Formula & Symmetry & Theory & Vacuum work function [eV] \\
\hline
tetragonal BC₂Zr₂(211) surface & I4/mmm & ML-DFT (PBEsol) & 3.35 \\